Compound, Symmetry, Method, Smallest intraband plasma frequency [eV]
Ga4Li2Hf3, Imm2, ML-r2SCAN, 2.6
MgNa3Sr3Te8, R-3m, ML-r²SCAN+rVV10, 0.4
GaZrCu2, I4/mmm, ML-r2SCAN, 4.7
Se4CoPd3, Pmm2, ML-r2SCAN, 1.5
VYP, P4/nmm, ML-r²SCAN+rVV10, 2.1
Al9Ti2Ba, P4/mmm, ML-r2SCAN, 2.3
AlRhMgLa, Cmc21, ML-r2SCAN, 2.3
Cu2LaGe2, P4/nmm, ML-r2SCAN, 3.7